Estimates, from a fitted model

Columns: ML-estimated lattice constant c [Angstrom]; ML-estimated Debye temperature θ_D [kelvins]; ML-estimated mean atomic volume [Å³ per atom]
Li5LuMo4O16 [I41/a, No. 88]: 9.7 370 13.1
Na2Zr3OF12 [R-3m, No. 166]: 19.1 380 12.4
BaMnTeO6 [P312, No. 149]: 6.1 370 14.4
PbMo0.39W0.61O4 [I41/a]: 12.6 230 15.0
Co2BH8C4Ga2O3 [P321, No. 150]: 7.7 330 10.7
SmInGe [I41md, No. 109]: 11.5 260 24
B2Pb2O5 [P41212]: 7.3 260 13.7
SrMg2AlH8 [P-3m1, No. 164]: 6.9 530 10.9